Ba₂YCo₃Ge₆ [P321, No. 150] / ML-r²SCAN / volume-specific absorption cross-section σ_abs/V of a small sphere in H₂O (400–700 nm) 14 μm²/μm³
Sr₂ZnAgAu [P4/mmm, No. 123] / ML-r²SCAN / volume-specific absorption cross-section σ_abs/V of a small sphere in H₂O (400–700 nm) 39 μm²/μm³
Ba2SrCrFe8B12 [I4/mmm] / ML-r²SCAN / volume-specific absorption cross-section σ_abs/V of a small sphere in H₂O (400–700 nm) 16 μm²/μm³
C16H8Br6ClS12 [P-1] / ML-r2SCAN+rVV10 / volume-specific absorption cross-section σ_abs/V of a small sphere in H₂O (400–700 nm) 3.1 μm²/μm³
CaAg₁₀In [P4/m, No. 83] / ML-r²SCAN / volume-specific absorption cross-section σ_abs/V of a small sphere in H₂O (400–700 nm) 29 μm²/μm³
Ta₂Ni₃Ge [R3̄m, No. 166] / ML-r²SCAN / volume-specific absorption cross-section σ_abs/V of a small sphere in H₂O (400–700 nm) 14 μm²/μm³
Ca₆Al₁₄ZnAg₃ [P4₂/nmc, No. 137] / ML-r²SCAN / volume-specific absorption cross-section σ_abs/V of a small sphere in H₂O (400–700 nm) 12 μm²/μm³
Sn₅Pd₂₁Pt₆ [P4/mmm, No. 123] / ML-r²SCAN / volume-specific absorption cross-section σ_abs/V of a small sphere in H₂O (400–700 nm) 16 μm²/μm³